Rough figures, taken from calculations and perturbed at random

{"compound": "m-HfO₂", "system": "Sn–W complex (Sn_Hf–W_Hf)", "method": "approximate HSE06", "binding energy (positive if they attract) (Sn_Hf(0) + W_Hf(+1) → Sn_Hf–W_Hf(+1)) [eV]": 0.18}
{"compound": "diamond cubic Si", "space_group": "Fd-3m", "system": "Al on Si's site next to interstitial Cr", "method": "approximate HSE06", "binding energy (positive if they attract) (Fermi level at mid-gap) [eV]": 0.55}